Estimates for ideal, clean interfaces

With estimated r2SCAN+rVV10, we obtain for a V(100)/KYS2(0001) junction (remark: this method failed a lab check: work of separation) a work of separation of 0.3 J/m².
With estimated r2SCAN+rVV10, we obtain for a CoPt(100)/SnTe(110) junction (remark: this method failed a lab check: work of separation) a work of separation of 2.2 J/m².